## Ti2SbTe in No. 194
ML-r2SCAN+rVV10 results
plasma energy: 2.5 eV

## Co3Al on a SiO2 substrate
ML-r²SCAN results
remark: a learned potential made the glass; this method failed a lab check
EWF: 4.1 eV

## ZnMg4Te5 in No. 82, neutral vacancy on the Te sublattice (V_Te), Te-rich growth conditions
ML-r²SCAN results
formation energy: 3.7 eV

## BeNiP in No. 62
ML-r²SCAN results
resistivity ρ at 300 K: 33 micro-ohm cm

## β-Al0.25In0.25Ga1.5O3/β-Ga1.25Al0.75O3 heterojunction on a (001) β-In0.25Ga1.75O3 substrate
an ML model of a dielectric-dependent hybrid with spin–orbit coupling results
remark: this method failed a lab check
barrier height for holes going from β-Al0.25In0.25Ga1.5O3 to β-Al0.75Ga1.25O3: 0.0 eV

## Ir2S3F in No. 38
ML-r2SCAN+U results
shear modulus G: 47 GPa

## lead diselenide in No. 205, interstitial H (H_i)
ML-r2SCAN+rVV10 with HSE06 band edges results
remark: further charges may be stable
(-1/0) thermodynamic transition level above the valence band edge: 0.0 eV

## ScNa2Cs3F8 in No. 164
ML-r²SCAN results
remark: without LO-TO splitting
highest Γ-point phonon frequency: 514 cm^-1

## Al2NiCa2 in No. 147
ML-r²SCAN results
shear modulus G: 24 GPa

## Ga4CdCuO8 in No. 87
ML-r²SCAN results
electron effective mass m*: 7 m0

## non-crystalline boron tellurium oxide (B0.78Te0.22O1.61)
ML-r2SCAN+rVV10 results
remark: a learned potential made the glass
mass per unit volume: 3.1 g/cm³

## Pt6Pd6Al3Ta in No. 6
ML-r²SCAN results
bulk elastic modulus: 213 GPa

## largely disordered Zr3Rh on amorphous ZrO2 with 2 O/nm² between them
ML-r²SCAN results
remark: a learned potential made the glass
unrelaxed W_sep: 4.3 J/m^2

## Hf4As3 in No. 220, (411) facet
ML-r²SCAN results
surface formation energy: 1.4 J/m^2

## Ti4Ba2O9F2 in No. 12
ML-r²SCAN results
static dielectric constant: 36

## Ti0.7Ga0.3O1.85/4H-SiC interface
ML-r2SCAN with hybrid band edges results
remark: a learned potential made the glass; this method failed a lab check
electron injection barrier: -0.2 eV

## IrNbGe in No. 216, (100) facet, from the bulk band edges
ML-r²SCAN results
E_vac − E_VBM: 4.7 eV

## CoCuP2O7 in No. 1
ML-HSE results
high-frequency dielectric constant: 3.2

## amorphous SiO2/HfO2 with an oxide layer of 50% Be and 50% La, at 10.9×10¹⁴ cations/cm²
ML-r²SCAN results
remark: a learned potential made the glass; this method failed a lab check; the HfO2 is largely crystalline
ΔVth: -0.35 V

## Pr2AlNi3TeS4 in F-43m
ML-r²SCAN results
bulk elastic modulus: 86 GPa

## tantalum containing dissolved zirconium at 600 kelvin
ML-r²SCAN results
ΔG_seg (bulk → GB): -0.5 eV

## AuRb5Sb2 in No. 166, (01-15) facet
ML-RPBE results
RPBE Ead(CO): -0.1 eV

## a-Fe-Ni-B (40 at.% Ni and 16 at.% B, balance Fe)
ML-r²SCAN results
remark: a learned potential made the glass
ΔE_form: 0.0 eV atom⁻¹

## PdRh4La2Ge3 in No. 115
ML-r²SCAN results
plasma energy: 3.0 eV